Properties predicted by machine learning for known or invented materials (not simulated directly):

compound, space group, functional, remark, result
MgIn2Te2Se2, P1, ML-r2SCAN+rVV10, -, hole eff. mass 0.65 mₑ
melt-quenched amorphous 50SiO2·45.8MgO·4.2Y2O3, -, ML-HSE06, a learned potential made the glass, predicted band gap including tail states 5.47 eV